Estimated by a model fitted to DFT

NaCl(110) (rock salt type) covered by Cu(001) was studied in ML-estimated r2SCAN+rVV10 (remark: this method failed a lab check: a work of adhesion's change between two substrates), where its work of interfacial separation per unit area equals 0.59 J m⁻².